Surrogate-model predictions for possibly hypothetical materials (not simulated directly):

ML-r²SCAN+rVV10 predicts that single-layer SnS2 supported on 1T-TaSe2 has a work of separation without relaxation of 0.2 J/m2.
ML-r²SCAN gives amorphous Co84B12Ni4 (remark: a learned potential made the glass) a ΔE_form of 0.1 eV per atom.
ML-HSE06 gives Ta_Sc in ScTaO4 in C2/c, monoclinic (remark: further charges may be stable) a (0/1+) thermodynamic transition level above the valence band edge of 4.9 eV.
ML-r²SCAN+rVV10 gives InMoO6 in P-1, triclinic a hole eff. mass of 9 m₀.
ML-r²SCAN gives Ti2TaO6 in P321, trigonal a predicted electronic band gap of 0.0 eV.
ML-r²SCAN+U gives K2Dy3V3O14 in C2/m a bulk modulus of 74 GPa.
ML-r²SCAN with HSE06 band edges predicts that IrO2 on 3C-SiC(110) (remark: this method failed a lab check) has a barrier height ΦBn of 1.1 eV.
ML-r²SCAN with HSE06 band edges gives YCu5 on 6H-SiC(000-1) (remark: this method failed a lab check) a barrier height ΦBn of 1.7 eV.
ML-r²SCAN+rVV10 predicts that RuAl(110) on SiC(11−20) (4H structure) (remark: this method failed a lab check) has a work of separation of 3.3 J/m2.
ML-r²SCAN predicts that the (010) surface of Cr3SbC in Cmcm has a work function φ of 4.6 eV.
ML-r²SCAN gives Ta10Al6B in P-31m, trigonal a predicted electronic band gap of 0.0 eV.
ML-r²SCAN gives AlC3N5 in Pmmn, orthorhombic (temperature: 300 K) a lattice thermal conductivity κl in the absence of isotopic disorder of 10 W/m-K.